Estimated by a model fitted to DFT

## monoclinic HfO$_2$ (space group P2$_1$/c), Te–vacancy defect pair (Te$_{O}$–V$_{O}$)
estimated HSE06 results
pairing energy (energy cost of separating the pair) for Te$_{O}^{-}$ + V$_{O}^{-}$ → (Te$_{O}$–V$_{O}$)$^{2-}$: 1.46 eV

## 4H-SiC (space group P63mc), O on C's site next to Pt on C's site
estimated HSE06 results
remark: shallow levels aren't counted
transition level ε(-/2-) measured from the VBM: 3.1 eV